These notes report only estimates from a machine-learned model of what the named methods would give, not calculations or measurements. Some random noise has been added.

The pair binding strength (energy by which the neutral pair lies below its separate neutral constituents) obtained with surrogate HSE06 for the 1NN complex of Au occupying one Y site with one Ga atom in place of a host Y atom in Y2O3 (Ia-3) is 0.63 eV.
For the nearest-neighbour configuration of an interstitial Nb atom and a single Br atom replacing C in C (Fd-3m) (remark: all defects neutral), we find the surrogate HSE06 pair binding energy to be 2.1 eV.
The predicted best-site segregation energy (interface minus semiconductor interior) for an interstitial Zn atom at the TiGe2 (C54)/Si(111) interface (remark: an idealized interface), using surrogate r2SCAN, is about -1.93 eV.
System: the Cr_i defect directly beside the Au-on-Si substitution in SiGe; functional: surrogate HSE06; neutral-state binding energy: about 1.57 eV.
For the work of separation for HfO2(101) (tetragonal zirconia structure) coated with Re(0001), with 11.1 atoms of Cl per square nanometre at the boundary (remark: this method failed a lab check: a work of adhesion's change between two substrates), the surrogate r2SCAN+rVV10 value is 0.8 J/m2.
Our surrogate HSE06 estimate of the sequential binding energy (energy with which the preformed neutral cluster holds one further neutral interstitial) for a dopant-vacancy complex of composition GaV in germanium with one Mn atom in an interstitial position attached is 3.4 eV.
We consider the Ta-on-Zr substitution and one S atom in an interstitial position in adjacent positions in the HfZrO4 lattice (remark: all defects neutral), for which the surrogate HSE06 pairwise binding energy is 3.6 eV.
Entry for substitutional Ru in the first coordination shell of interstitial Li in Ge (Fd-3m): surrogate HSE06 pairing energy (isolated neutral defects minus neutral pair, positive if bound) = 1.1 eV.
When the nearest-neighbour configuration of P at a site normally held by Ga and the vanadium interstitial in GaSb (F-43m) (remark: all defects neutral) is treated with surrogate HSE06, the pairwise binding energy is about 1.57 eV.
Density functional theory with surrogate HSE06 puts the binding energy (energy released when two neutral defects form a neutral pair) for the Zr_i defect directly beside the Ti interstitial in bulk hexagonal BN at 1.8 eV.
The predicted neutral binding energy (referenced to the two isolated neutral defects, positive if pairing is favoured) for a defect pair in SiGe with Zr at an interstitial site next to La on the Ge sublattice, using surrogate HSE06, is about 2.6 eV.
Here the segregation energy (dopant energy at the best interface site minus that inside the semiconductor) for one Nb atom in an interstitial position at an interface site in the Al/Si(001) stack (remark: an idealized interface) is given by surrogate r2SCAN as about -1.3 eV.
Density functional theory with surrogate r2SCAN puts the energy of segregation (dopant at the optimal interface site minus dopant in the semiconductor) for an extra S atom between lattice sites at the interface between Er5Si3 and SiGe(001) (remark: an idealized interface) at about -6.0 eV.
For a system consisting of substitutional In at the buried interface of WGe2-covered Si(110) (remark: an idealized interface), the surrogate r2SCAN segregation energy (final minus initial energy as the dopant leaves the semiconductor interior for the best interface site) is -1.01 eV.
Q: What is the surrogate r2SCAN relaxed work of separation for an interface holding 6.1 Mg atoms per square nanometre between Sb(0001) and RuB2(110) (ruthenium diboride structure) (remark: not checked against measurements)? A: 0.8 J/m².
Here the defect-defect binding energy for Ge with Y on the Ge sublattice sitting right next to a substitutional Sr atom (remark: all defects neutral) is given by surrogate HSE06 as 2.6 eV.
